Estimated by a model fitted to DFT

| Crystal | Case | Functional | Binding energy (positive if they attract) (Br_O(0) + Ta_Hf(-1) → Br_O–Ta_Hf(-1)) [eV] |
|---|---|---|---|
| baddeleyite-type HfO2 | Br atom occupying an O lattice site neighboring a Ta atom occupying a Hf lattice site | surrogate HSE06 | 0.83 |